In place of calculations or measurements, all entries below give a machine-learned model's estimate of what the named method would yield. Some random noise has been added.

According to ML-r2SCAN+rVV10, the work of separation for TiN(001) on TaN-terminated ε-Fe2N-structured Ta2N(11-21) with 9.8e14 atoms/cm² of chromium trapped beneath the film (remark: this method has passed no lab check, and failed one on pairs that react) equals 3.92 J m⁻².
As for the cobalt-on-Te substitution as a nearest neighbour of one niobium atom adsorbed on the sheet in 1L MoTe2, the binding energy (drop in energy from two distant neutral defects to one neutral pair) with ML-HSE06 comes out at 1.38 eV.
For a system consisting of an extra lithium atom between lattice sites where V3Pt meets Ge(111) (remark: an idealized interface), the ML-r2SCAN interfacial segregation energy is -0.6 eV.
Result for a pair made of an In substitutional on Si and an O interstitial defect in zinc-blende SiGe (long-range-ordered alloy), ML-HSE06 level, complex binding energy (neutral pair from neutral constituents, positive if bound): about 0.5 eV.
For a system consisting of the Al_i defect at an interface site in the La5Si3/Ge(100) stack (remark: an idealized interface), the ML-r2SCAN interface segregation energy (referenced to the dopant inside the semiconductor, negative if the best interface site attracts it) is -3.2 eV.
We consider Cd on Y's site next to interstitial Ag in cubic Y2O3 (Ia-3), for which the ML-HSE06 binding energy (positive if they attract) (between neutral defects) is about 5.0 eV.
In ML-HSE06, the binding energy (positive if they attract) (between neutral defects) associated with a nearest-neighbor Auᵢ–Auᵢ pair in germanium is 1.20 eV.
Question: For an overlayer of Na(110) on Ru-terminated caesium chloride-structured RuSi(111) with 2.7e14 chlorine atoms per square centimetre at the buried interface (remark: this method has passed no lab check, and failed one on pairs that react), what is the work of separation (relaxed separated slabs minus the joined interface, per unit area, with the impurity on its preferred side) in ML-r2SCAN+rVV10? Answer: 1.5 J m⁻².
Next is A-type sesquioxide-structured La2O3(0001) coated with Mo(110), with 2.8e14 atoms/cm² of carbon at the boundary (remark: this method failed a lab check: a work of adhesion's change between two substrates), where ML-r2SCAN+rVV10 puts the relaxed separation energy per unit area at 1.32 J m⁻².
Result for the Zr_i–O_i complex in diamond-cubic germanium, ML-HSE06 level, binding energy for neutral defects (positive means attraction): 0.8 eV.
